Crystal, Symmetry, Method, Birefringence
Mg2V4As3PO18, Pma2, ML-r2SCAN+U and HSE06, 0.18
Zr2FePdAs2, I-42d, ML-DFT-HSE06, 0.02
Na7Hg2SbO2F16, P-1, ML-DFT-r2SCAN, 0.15
Rb2Li2In2Se5, Pc, ML-DFT-HSE06, 0.10
Sr4CaMg3Cd3HgS12, P-1, ML-DFT-r2SCAN, 0.06
BaAl2Ge2O8, P21/c, ML-DFT-HSE06, 0.02
Sr7Mn4O15, P21/c, ML-r2SCAN+U and HSE06, 0.13
GdLa7O12, I2_12_12_1, ML-r2SCAN and HSE06, 0.00
Y2GeS5, P2_1/c, ML-DFT-HSE06, 0.07
Sr2PrSbO6, R-3, ML-DFT-r2SCAN, 0.02
Ba2Hf7Ti7N20, Cm, "ML-PBEsol, of the electrons alone, at long wavelengths", 0.50
PrNdF6, P321, "ML-r2SCAN, of the electrons alone, at long wavelengths", 0.02
Hg2MoO4, C2/c, ML-DFT-HSE06, 0.49
LiLaGeS4, P2_1, ML-r2SCAN and r2SCAN+rVV10, 0.10
AlNO4, Pbcn, ML-DFT-r2SCAN, 0.06
KSbB2O6, Pmm2, ML-DFT-HSE06, 0.07